Predictions of a model fitted to DFT for materials that may not exist.

We ran ML-r2SCAN meta-GGA on a SiCu/a-ZrO2 stack (remark: a learned potential made the glass) and found that its work of separation with slabs frozen at the interface geometry is 1.52 J/m2.
When crystalline ScZrN2 on amorphous SiO2 is calculated with ML-r2SCAN meta-GGA (remark: a learned potential made the glass), the work of separation with slabs frozen at the interface geometry is 1.31 J/m2.
We ran ML-r2SCAN meta-GGA on a crystalline MoSc/a-HfO2 stack (remark: a learned potential made the glass) and found that its work of separation with slabs frozen at the interface geometry is 4.08 J/m2.
We ran ML-r2SCAN meta-GGA on TcTi on amorphous SiO2 (remark: a learned potential made the glass) and found that its work of separation with slabs frozen at the interface geometry is 2.46 J/m2.
We ran ML-r2SCAN meta-GGA on Pt3Cu on amorphous Al2O3 (remark: a learned potential made the glass) and found that its work of separation with slabs frozen at the interface geometry is 1.35 J/m2.
We ran ML-r2SCAN meta-GGA on a crystalline W3Ta/a-ZrO2 stack (remark: a learned potential made the glass) and found that its work of separation with slabs frozen at the interface geometry is 3.49 J/m2.
When a RhTi/a-HfO2 stack is calculated with ML-r2SCAN meta-GGA (remark: a learned potential made the glass), the work of separation with slabs frozen at the interface geometry is 3.06 J/m2.
When a crystalline NbW/a-HfSiO4 stack, interfacial oxygen 4.5 nm⁻² is calculated with ML-r2SCAN meta-GGA (remark: a learned potential made the glass), the work of separation with slabs frozen at the interface geometry is 1.74 J/m2.
When an Al3In/a-ZrO2 stack is calculated with ML-r2SCAN meta-GGA (remark: a learned potential made the glass), the work of separation with slabs frozen at the interface geometry is 1.77 J/m2.
When a Ba3Ru/a-SiO2 stack is calculated with ML-r2SCAN meta-GGA (remark: a learned potential made the glass), the work of separation with slabs frozen at the interface geometry is 2.45 J/m2.
When a Hf3Lu/a-HfO2 stack is calculated with ML-r2SCAN meta-GGA (remark: a learned potential made the glass), the work of separation with slabs frozen at the interface geometry is 3.83 J/m2.
We ran ML-r2SCAN meta-GGA on a Ca/a-Al2O3 stack (remark: a learned potential made the glass) and found that its work of separation with slabs frozen at the interface geometry is 2.82 J/m2.
We ran ML-r2SCAN meta-GGA on a largely disordered ZnZr/a-HfO2 stack (remark: a learned potential made the glass) and found that its work of separation with slabs frozen at the interface geometry is 3.31 J/m2.
We ran ML-r2SCAN meta-GGA on an IrW/a-ZrO2 stack (remark: a learned potential made the glass) and found that its work of separation with slabs frozen at the interface geometry is 3.04 J/m2.
When a Sr3Ag/a-ZrO2 stack is calculated with ML-r2SCAN meta-GGA (remark: a learned potential made the glass), the work of separation with slabs frozen at the interface geometry is 2.82 J/m2.
We ran ML-r2SCAN meta-GGA on a crystalline Sr3Ta/a-Al2O3 stack, interfacial oxygen 4.5 nm⁻² (remark: a learned potential made the glass) and found that its work of separation with slabs frozen at the interface geometry is 2.60 J/m2.
We ran ML-r2SCAN meta-GGA on a Co3Hf/a-HfO2 stack (remark: a learned potential made the glass) and found that its work of separation with slabs frozen at the interface geometry is 3.04 J/m2.
We ran ML-r2SCAN meta-GGA on crystalline AlCu on amorphous Al2O3 (remark: a learned potential made the glass) and found that its work of separation with slabs frozen at the interface geometry is 1.60 J/m2.
We ran ML-r2SCAN meta-GGA on Zr3Sn on amorphous HfSiO4 (remark: a learned potential made the glass) and found that its work of separation with slabs frozen at the interface geometry is 1.60 J/m2.
When a crystalline Ni3Pt/a-Al2O3 stack is calculated with ML-r2SCAN meta-GGA (remark: a learned potential made the glass), the work of separation with slabs frozen at the interface geometry is 1.29 J/m2.
We ran ML-r2SCAN meta-GGA on crystalline NbTc on amorphous ZrO2 (remark: a learned potential made the glass) and found that its work of separation with slabs frozen at the interface geometry is 3.09 J/m2.
When Y3Ru on amorphous HfO2 is calculated with ML-r2SCAN meta-GGA (remark: a learned potential made the glass), the work of separation with slabs frozen at the interface geometry is 3.40 J/m2.
When a crystalline Ti3HfN4/a-ZrO2 stack is calculated with ML-r2SCAN meta-GGA (remark: a learned potential made the glass), the work of separation with slabs frozen at the interface geometry is 2.23 J/m2.
When an Ir3Ti/a-ZrO2 stack, interfacial oxygen 7 nm⁻² is calculated with ML-r2SCAN meta-GGA (remark: a learned potential made the glass), the work of separation with slabs frozen at the interface geometry is 3.54 J/m2.
When crystalline Hf3Al on amorphous Al2O3 with 4.5 O/nm² between them is calculated with ML-r2SCAN meta-GGA (remark: a learned potential made the glass), the work of separation with slabs frozen at the interface geometry is 2.83 J/m2.
We ran ML-r2SCAN meta-GGA on Ir3Ni on amorphous HfSiO4 (remark: a learned potential made the glass) and found that its work of separation with slabs frozen at the interface geometry is 0.98 J/m2.
When a TaTl/a-HfO2 stack is calculated with ML-r2SCAN meta-GGA (remark: a learned potential made the glass), the work of separation with slabs frozen at the interface geometry is 0.56 J/m2.
When a Sr3Ta/a-Al2O3 stack is calculated with ML-r2SCAN meta-GGA (remark: a learned potential made the glass), the work of separation with slabs frozen at the interface geometry is 2.60 J/m2.
We ran ML-r2SCAN meta-GGA on a V3Ta/a-SiO2 stack (remark: a learned potential made the glass) and found that its work of separation with slabs frozen at the interface geometry is 2.60 J/m2.
When a crystalline TaWN2/a-ZrO2 stack, interfacial oxygen 4.5 nm⁻² is calculated with ML-r2SCAN meta-GGA (remark: a learned potential made the glass), the work of separation with slabs frozen at the interface geometry is 4.54 J/m2.
When a V3Si/a-HfO2 stack is calculated with ML-r2SCAN meta-GGA (remark: a learned potential made the glass), the work of separation with slabs frozen at the interface geometry is 2.78 J/m2.
When a Ru3Sr/a-Al2O3 stack, interfacial oxygen 4.5 nm⁻² is calculated with ML-r2SCAN meta-GGA (remark: a learned potential made the glass), the work of separation with slabs frozen at the interface geometry is 2.18 J/m2.